# Predictions of a model fitted to DFT for real and hypothetical materials (not calculations)

ML-HSE06 gives a tellurium-on-silver antisite (Te_Ag) in orthorhombic Ag4 Ge1 Si1 Te8 Zn2 (Pna2₁) (remark: further charges may be stable) a (0/-) acceptor level above the valence band of 0.60 eV.
ML-r2SCAN+rVV10 with HSE06 band edges gives the B₆As(0001) [R-3m]/Ba₂OTe(001) [P4/nmm] heterointerface a valence band offset ΔEv (positive if lower in the substrate) of -0.13 eV.